Crystal; Symmetry; System; Method; Remark; Result
NaLiSn2S4; No. 10; -; ML-r2SCAN+U; -; elastic shear modulus 30.1 GPa
Ba3Sn2S7; No. 42; neutral barium monovacancy (V(Ba)), Ba-rich; ML-r2SCAN; -; defect formation enthalpy ΔHf 7.50 eV
CdFe2S4; No. 82; -; ML-r2SCAN and HSE06; -; static dielectric constant 9.8
Ni2In in contact with CdTe(110); -; -; ML-r2SCAN with HSE06 band edges; this method failed a lab check; φBn 0.19 eV
Cs6MgS4; No. 160; -; ML-HSE06; -; estimated bandgap energy 2.84 eV
NaRh5P; No. 123; (001)-oriented surface; ML-r2SCAN; -; hydrogen adsorption energy calculated with the r²SCAN functional -0.62 eV
C10H13O11Y; P-1; (111) surface, from the bulk band edges; ML-HSE06; -; ionization potential (IP) 7.02 eV
Sb2O(SO4)2; No. 92; -; ML-r2SCAN; without LO-TO splitting; top zone-centre optical mode 1207 cm⁻¹